Estimates from a network trained on simulations (not first-principles results):

crystal; space group; method; remark; result
GaSb3O6; Pmmn, orthorhombic; ML-HSE06 hybrid DFT; -; predicted band gap 3.1 eV
Al0.375In0.625P–germanium heterointerface grown on GaAs(110); -; ML-HSE06 + SOC; this method failed a lab check; electron barrier from the first layer into the second -0.2 eV